Surrogate-model predictions

ML-estimated r2SCAN+rVV10 predicts that Cmcm FeAl6(111) on Fm-3m Cu(110) has a work of separation of 3.19 J/m^2.